Formula; Space group; Theory; Conduction-band effective mass [m_e]
La2Se2O7; C2/m; ML-r2SCAN+U; 1.68